A fitted model's guesses for possibly hypothetical materials:

[ML-r2SCAN+rVV10] ZnTh6SiP10 (Fdd2, orthorhombic): G = 50 GPa
[an ML model of a dielectric-dependent hybrid + spin-orbit coupling] β-Al0.25In0.25Ga1.5O3/β-(AlxGa1−x)2O3 (x = 0.375) heterojunction, strained to β-Al0.25In0.25Ga1.5O3 (−201) (remark: this method failed a lab check): valence band offset of the first layer with respect to the second layer = 0.17 eV
[ML-r²SCAN] CrSc10Sb5 (I422, tetragonal): predicted band gap = 0.00 eV
[ML-r²SCAN] Ag2NaAsS4 (I-42m, tetragonal): conduction-band effective mass = 0.28 m_0
[ML-HSE06 + spin-orbit coupling] AlAs1−xPx (x = 0.125)/In0.3125Al0.6875As0.875P0.125 heterojunction, strained to GaAs (001) (remark: this method failed a lab check): valence band offset of the first layer with respect to the second layer = -0.31 eV
[ML-r²SCAN] PtNi3Yb9Sr3Se2 (R3, rhombohedral): predicted band gap = 0.00 eV
[ML-r²SCAN] Pd4Cu6Pt8Ru9 (Cm, monoclinic): incompressibility = 244 GPa
[ML-r²SCAN] Ti5Sc12N18 (P-1, triclinic), (101) surface plane: work function φ = 2.77 eV